# ML estimates

compound, space group, theory, result
YSc3V4O16, I-42m, ML-r2SCAN meta-GGA, electronic polarisability 36.2 Å³ per formula unit
orthorhombic Sr2OS, "Pnma, No. 62", ML-r2SCAN meta-GGA, predicted least direct gap 3.12 eV